Ca1 Mg1 Y1 Zn1 (P4mm); ML-DFT (r2SCAN); estimated energy gap 0.00 eV
(10-11)-oriented Ga2 Hg1 Te1 surface (R-3m); ML-r2SCAN+rVV10; E_surf 0.43 J/m^2
junction between In0.25Ga0.75As0.1875Sb0.8125 and In0.25Al0.375Ga0.375As0.1875Sb0.8125, (001) orientation, at the in-plane lattice constant of GaSb; ML-HSE06+SOC (remark: this method failed a lab check); barrier height for electrons going from In0.25Ga0.75As0.1875Sb0.8125 to In0.25Al0.375Ga0.375As0.1875Sb0.8125 0.38 eV
Ca1 Cs1 F3 (Pnma), O incorporated on the F sublattice (OF); ML-r2SCAN with HSE06 band edges (remark: further charges may be stable); transition level ε(0/-) measured from the VBM 4.72 eV
Bi3 Cu6 Nb1 O22 Sc1 Y3 (P-1); ML-r2SCAN+rVV10; shear elastic modulus 70 GPa
(110)-oriented O7 Sn2 Zr2 surface (Fd-3m); ML-DFT (r2SCAN); ionisation energy 5.15 eV
single-layer arsenene in contact with Au(111); ML-r2SCAN+rVV10; energy per unit area to separate the interface into unrelaxed slabs 0.85 J/m^2
Mg1 Mo2 O4 (I-4m2); ML-hybrid DFT (HSE06); estimated energy gap 2.34 eV
Ca2 Ga1 O6 Sb1 (R-3m); ML-hybrid DFT (HSE06); high-frequency dielectric constant ε∞ 3.58
Ca2 Cu1 Hg2 Ho1 Pt1 (Fmmm); ML-DFT (r2SCAN); bulk modulus 61 GPa
(100)-oriented Ho1 Na1 O6 Ti2 surface (Pmc21); ML-r2SCAN+rVV10 (remark: 4f levels left out); ionisation energy 5.93 eV
single-layer ZrS3 in contact with VS2; ML-r2SCAN+rVV10; energy per unit area to separate the interface into unrelaxed slabs 0.29 J/m^2
Fe1 Mo3 O16 P4 (Pm); ML-r2SCAN+U; estimated energy gap 1.03 eV
Ti5Si3(10−10) (Mn5Si3 type) covered by Ni(001); ML-r2SCAN+rVV10 (remark: this method failed a lab check); work of interfacial separation per unit area 4.78 J/m^2
a-Al2O3 with a Tc metal gate; ML-DFT (r2SCAN) (remark: a learned potential made the glass); work per unit area to separate the interface without relaxation 2.18 J/m^2
Al6 Mn2 Ra9 Se3 (P3m1); ML-DFT (r2SCAN); estimated energy gap 0.00 eV
La3 O8 Sr1 V1 (Cmcm); ML-DFT (r2SCAN); hole mass 2.62 m0
single-layer PdSe2 in contact with PdBi2; ML-r2SCAN+rVV10 with HSE06 band edges (remark: this method failed a lab check); barrier height ΦBn 0.62 eV
a-SiO2 with an Al3Ru metal gate; ML-DFT (r2SCAN) (remark: a learned potential made the glass); work per unit area to separate the interface without relaxation 0.79 J/m^2
junction between Ge0.03125Si0.96875 and Ge0.1875Si0.8125, (001) orientation, at the in-plane lattice constant of GaAs; ML-HSE06+SOC (remark: this method failed a lab check); barrier height for electrons going from Si0.96875Ge0.03125 to Si0.8125Ge0.1875 0.12 eV
(011)-oriented Hf1 Mg5 Pd6 surface (Immm); ML-DFT (r2SCAN); work function φ 3.78 eV
face-centered cubic Ag(111) contact on tetragonal Ba2PbO4(001); ML-r2SCAN+rVV10 with HSE06 band edges (remark: this method failed a lab check); barrier height ΦBn 0.15 eV
TaN(001) (rock salt structure) covered by AgMg(110); ML-r2SCAN+rVV10 (remark: this method failed a lab check); work of interfacial separation per unit area 1.75 J/m^2
amorphous Zr46Sc45Te9 oxide; ML-r2SCAN with HSE06's shift (remark: a learned potential made the glass; this method failed a lab check); estimated Tauc bandgap Eg 4.56 eV
Ac2MgHfO6 (Fm-3m); ML-DFT (r2SCAN); formation enthalpy -3.61 eV/atom
Ag2 Al2 Mg1 (C2/m); ML-DFT (r2SCAN); formation enthalpy -0.07 eV/atom
C12H12N4O4Zn (P-1); ML-hybrid DFT (HSE06); estimated energy gap 4.12 eV
La2 O3 Y1 (P-3m1); ML-DFT (r2SCAN); room-temperature resistivity 44.4 uOhm cm
Al3 Ca3 Cr1 Si2 (P-62m); ML-DFT (r2SCAN); shear elastic modulus 53 GPa
amorphous Y0.6Zr0.2Ta0.2Ox; ML-r2SCAN+rVV10 (remark: a learned potential made the glass); gravimetric density 6.02 g cm⁻³
Hf3Fe8Ga (P3m1); ML-DFT (r2SCAN); plasma frequency 2.31 eV
Co4 Ge5 (C2/m); ML-DFT (r2SCAN); shear elastic modulus 78 GPa